Machine-learning estimates, not calculations

Formula	Method	Remark	Result
Ce(111)/Nb₂O₅(110) (B-type pentoxide structure)	ML-estimated r2SCAN+rVV10	this method failed a lab check: a work of adhesion's change between two substrates	ideal work of separation (W_sep) 2.66 J m⁻²
PtSi(101)/HoRh(110) stack	ML-estimated r2SCAN+rVV10	-	separation work 3.1 J m⁻²
Pt₃Sn(111)/SrHfO₃(001) (orthorhombic perovskite structure)	ML-estimated r2SCAN+rVV10	this method failed a lab check: a work of adhesion's change between two substrates	ideal work of separation (W_sep) 1.16 J m⁻²
Ti(101̄1)/NaInS₂(101̄4) stack	ML-estimated r2SCAN+rVV10	this method failed a lab check: work of separation	separation work 2.83 J m⁻²
Hf(0001) on RuB2(210) (ruthenium diboride structure)	ML-estimated r2SCAN+rVV10	this method has passed no lab check, and failed one on pairs that react	ideal work of separation (W_sep) 5.01 J m⁻²
TiGa₃(101)/Mo₂GaC(0001) stack	ML-estimated r2SCAN+rVV10	-	separation work 4.16 J m⁻²
TiO₂(112) (I4₁/amd)/InGaP₂(112) [zincblende (110)] stack	ML-estimated r2SCAN+rVV10	-	separation work 0.43 J m⁻²
CoSi₂(111)/Pt(111) stack	ML-estimated r2SCAN+rVV10	-	separation work 4.3 J m⁻²